Task: estimate the ML-r²SCAN result for Cs4CaZnTe2O8 (R-3m).
Answer: estimated bandgap energy 3.60 eV